These calculated values have been blurred a little, so none is exact

| Crystal | Symmetry | System | Theory | E_bind ((Sr_La-Hᵢ)⁰ from Sr_La⁻ + Hᵢ⁺, energy released on pairing) [eV] |
|---|---|---|---|---|
| hexagonal La₂O₃ | P-3m1 | strontium-hydrogen pair (Sr_La–Hᵢ) | approximate HSE06 | 0.15 |